Machine-learning estimates, not calculations

Within estimated r²SCAN+rVV10, CuAu(101) on Ti-ended Ti5Si3(10−11) (Mn5Si3 structure) (remark: this method has passed no lab check, and failed one on pairs that react) is found to have a separation work of 3.29 J/m2.
Within estimated r²SCAN+rVV10, a Ti2AlC (0001)/Na3Sb (10-10) junction (remark: this method failed a lab check: work of separation) is found to have an ideal work of separation (W_sep) of 1.3 J/m2.
Within estimated r²SCAN+rVV10, a RbTmS2 (10-11)/MnTe (10-12) junction is found to have an ideal work of separation (W_sep) of 0.53 J/m2.
a Cr (100)/α-W (110) junction was studied in estimated r²SCAN+rVV10, where its ideal work of separation (W_sep) equals 3.97 J/m2.
Within estimated r²SCAN+rVV10, a TbMg (111)/In6WO12 (0001) junction (remark: this method failed a lab check: work of separation) is found to have an ideal work of separation (W_sep) of 2.96 J/m2.
Within estimated r²SCAN+rVV10, a Be (10-11)/AgBr (111) junction (remark: this method failed a lab check: work of separation) is found to have an ideal work of separation (W_sep) of 1.07 J/m2.
P-6m2 MoP(0001) on Fm-3m BaO(100) was studied in estimated r²SCAN+rVV10 (remark: this method failed a lab check: work of separation), where its ideal work of separation (W_sep) equals 1.4 J/m2.
Within estimated r²SCAN+rVV10, a Nb (110)/CaSnF6 (01-12) junction (remark: this method failed a lab check: work of separation) is found to have an ideal work of separation (W_sep) of 1.8 J/m2.